Estimates for ideal, clean interfaces

[estimated r²SCAN+rVV10] hexagonal Zn(0001) on cubic AgCl(100) (remark: this method failed a lab check: work of separation): ideal work of separation = 0.8 J/m^2
[estimated r²SCAN+rVV10] Im-3m Li(110) on Pm-3m Ni3Si(100): ideal work of separation = 2.5 J/m^2
[estimated r²SCAN+rVV10] hexagonal Mg(10-10) on rhombohedral B6O(0001) (remark: this method failed a lab check: work of separation): ideal work of separation = 2.4 J/m^2
[estimated r²SCAN+rVV10] P6/mmm YGa2(0001) on R-3m MoB2(10-11): ideal work of separation = 3.6 J/m^2